Learned estimates of DFT results for possibly hypothetical materials (not simulated directly).

When Si8GeC9 [Pc] is calculated with ML-r2SCAN+rVV10, the predicted band gap is 2.49 eV.
When MnRh4ZnGa2 [P4/mmm] is calculated with ML-DFT-r2SCAN, the bare plasma frequency ωpl is 4.00 eV.
When Ac2CdBiBrO5 [I4mm] is calculated with ML-DFT-r2SCAN, the bulk modulus K is 66 GPa.
We ran an ML model of a dielectric-dependent hybrid + SOC on the PbTi0.25Ge0.75O3/K0.5Ag0.5NbO3 heterojunction, strained to KTa0.25Nb0.75O3 (001) (remark: this method failed a lab check) and found that its conduction band step from PbTi0.25Ge0.75O3 to K0.5Ag0.5NbO3 is -0.39 eV.
We ran ML-DFT-r2SCAN on a Ti5C4N(1 1 0) slab [I4/m] and found that its E_vac − EF is 3.71 eV.
When Tl(0001)/YTaO4(010) is calculated with ML-r2SCAN+rVV10 with HSE06 band edges, the Schottky barrier Φn is 0.89 eV.
When a MgZn2S3(0 1 0) slab [Cc] is calculated with an ML model of the study of adsorption in HSE06 (starting from r2SCAN+rVV10's structures), the HSE06 ΔE_ads(S) is 0.81 eV.
We ran ML-r2SCAN+rVV10 on La5GeSe4 [I4/m] and found that its shear modulus is 38.7 GPa.
We ran ML-DFT-PBEsol on NiAl2Mo8S20 [P-3m1] and found that its ΔEf is -0.88 eV per atom.
When CdS0.625Se0.375/In0.375Al0.625As0.4375Sb0.5625 on GaSb(110) is calculated with ML-HSE06 + SOC (remark: this method failed a lab check), the conduction band step from CdS0.625Se0.375 to In0.375Al0.625As0.4375Sb0.5625 is 0.88 eV.
When LaY2NiRh [P222] is calculated with ML-DFT-r2SCAN, the bare plasma frequency ωpl is 2.30 eV.
When SrTiF5 [P21/c] is calculated with ML-r2SCAN+rVV10, the shear modulus is 27.2 GPa.